Approximate values from a learned model for known or invented materials (not simulated directly)

With ML-HSE06 with spin–orbit coupling, we obtain for the junction between AlSb₀.₆₈₇₅As₀.₃₁₂₅ and Al₀.₈₁₂₅Ga₀.₁₈₇₅As₀.₁₂₅Sb₀.₈₇₅, coherently strained to (001)-oriented InAs₀.₆₂₅P₀.₃₇₅ (remark: this method failed a lab check) a valence band offset E_v(first layer) − E_v(second layer) of -0.24 eV.

With ML-HSE06 with spin–orbit coupling, we obtain for the junction between Al₀.₇₅Ga₀.₂₅As₀.₈₁₂₅P₀.₁₈₇₅ and Ga₀.₄₃₇₅In₀.₅₆₂₅P, coherently strained to (110)-oriented GaAs (remark: this method failed a lab check) a valence band offset E_v(first layer) − E_v(second layer) of -0.05 eV.

With ML-HSE06 with spin–orbit coupling, we obtain for the junction between Ga₀.₁₈₇₅Al₀.₈₁₂₅N and Al₀.₈₇₅In₀.₁₂₅N, coherently strained to (0001)-oriented ZnO (remark: this method failed a lab check) a valence band offset E_v(first layer) − E_v(second layer) of 0.04 eV.

Calculations on the junction between Ge₀.₉₆₈₇₅Si₀.₀₃₁₂₅ and Ge, coherently strained to (001)-oriented Si with ML-HSE06 with spin–orbit coupling (remark: this method failed a lab check) yield a valence band offset E_v(first layer) − E_v(second layer) of -0.04 eV.

With ML-HSE06 with spin–orbit coupling, we obtain for the junction between In₀.₁₈₇₅Al₀.₀₆₂₅Ga₀.₇₅As and GaP₀.₁₈₇₅As₀.₈₁₂₅, coherently strained to (001)-oriented GaAs (remark: this method failed a lab check) a valence band offset E_v(first layer) − E_v(second layer) of 0.10 eV.

With ML-HSE06 with spin–orbit coupling, we obtain for the junction between In₀.₈₇₅Al₀.₁₂₅As₀.₁₈₇₅P₀.₈₁₂₅ and Zn₀.₅Cd₀.₅S₀.₁₂₅Se₀.₁₂₅Te₀.₇₅, coherently strained to (001)-oriented Ge (remark: this method failed a lab check) a valence band offset E_v(first layer) − E_v(second layer) of -0.47 eV.

With ML-HSE06 with spin–orbit coupling, we obtain for the junction between InP₀.₃₇₅As₀.₆₂₅ and AlSb₀.₄₃₇₅As₀.₅₆₂₅, coherently strained to (001)-oriented InP (remark: this method failed a lab check) a valence band offset E_v(first layer) − E_v(second layer) of 0.01 eV.

Calculations on the junction between GaP and Ge₀.₉₆₈₇₅Si₀.₀₃₁₂₅, coherently strained to (001)-oriented GaP with ML-HSE06 with spin–orbit coupling (remark: this method failed a lab check) yield a valence band offset E_v(first layer) − E_v(second layer) of -1.27 eV.

Calculations on the junction between Ge and Al₀.₂₅In₀.₇₅P, coherently strained to (001)-oriented In₀.₇₅Ga₀.₂₅P with ML-HSE06 with spin–orbit coupling (remark: this method failed a lab check) yield a valence band offset E_v(first layer) − E_v(second layer) of 1.14 eV.

Calculations on the junction between Ga₀.₈₇₅Al₀.₁₂₅As and AlP, coherently strained to (001)-oriented GaAs with ML-HSE06 with spin–orbit coupling (remark: this method failed a lab check) yield a valence band offset E_v(first layer) − E_v(second layer) of 0.86 eV.

With ML-HSE06 with spin–orbit coupling, we obtain for GaAs0.625Sb0.375/In0.5Al0.5As0.5P0.5 on InP(001) (remark: this method failed a lab check) a valence band offset E_v(first layer) − E_v(second layer) of 0.76 eV.

Calculations on the junction between ZnTe₀.₆₂₅Se₀.₃₇₅ and AlSb₀.₄₃₇₅As₀.₅₆₂₅, coherently strained to (001)-oriented InP with ML-HSE06 with spin–orbit coupling (remark: this method failed a lab check) yield a valence band offset E_v(first layer) − E_v(second layer) of -0.24 eV.